Estimates for ideal, clean interfaces

estimated r2SCAN+rVV10 run on bct indium(101) with a rhombohedral bismuth(01-15) overlayer finished: work per unit area to separate the interface into two free surfaces = 0.68 J/m^2
estimated r2SCAN+rVV10 run on I4/mmm Mn3Ga(001) on P-62m TaN(10-11) finished: work per unit area to separate the interface into two free surfaces = 3.26 J/m^2
estimated r2SCAN+rVV10 run on Fddd TiGe2(010) on Pm-3m ScAl3(111) finished: work per unit area to separate the interface into two free surfaces = 2.29 J/m^2
estimated r2SCAN+rVV10 run on Im-3m Cr(100) on Fm-3m NaI(100) (remark: this method failed a lab check: work of separation) finished: work per unit area to separate the interface into two free surfaces = 0.38 J/m^2
estimated r2SCAN+rVV10 run on P63/mmc CrSb(0001) on P41212 SiO2(001) (remark: this method failed a lab check: work of separation) finished: work per unit area to separate the interface into two free surfaces = 2.24 J/m^2
estimated r2SCAN+rVV10 run on hcp erbium(10-11) with a cubic hafnium nitride (100) overlayer finished: work per unit area to separate the interface into two free surfaces = 2.44 J/m^2
estimated r2SCAN+rVV10 run on Pm-3m SrMnO3(111) on P63mc BeO(0001)A finished: work per unit area to separate the interface into two free surfaces = 2.37 J/m^2
estimated r2SCAN+rVV10 run on MgCu2-type HfMo2(111) with a cubic ytterbium(110) overlayer finished: work per unit area to separate the interface into two free surfaces = 2.47 J/m^2
estimated r2SCAN+rVV10 run on trigonal lanthanum oxyselenide (0001) with a hexagonal cobalt(0001) overlayer (remark: this method failed a lab check: work of separation) finished: work per unit area to separate the interface into two free surfaces = 1.06 J/m^2
estimated r2SCAN+rVV10 run on Pm-3m FeNi3(110) on R-3c InF3(01-12) (remark: this method failed a lab check: work of separation) finished: work per unit area to separate the interface into two free surfaces = 1.35 J/m^2
estimated r2SCAN+rVV10 run on monoclinic niobium ditelluride (20-1) with a hexagonal niobium gallium carbide (0001) overlayer finished: work per unit area to separate the interface into two free surfaces = 2.24 J/m^2
estimated r2SCAN+rVV10 run on tetragonal Mn2Au(110) with an orthorhombic scandium digermanide (021) overlayer finished: work per unit area to separate the interface into two free surfaces = 2.28 J/m^2